Within ML-r²SCAN with HSE06 band edges, a film of VIr3 on Si(110) (remark: this method failed a lab check) is found to have an electron barrier of 0.67 eV.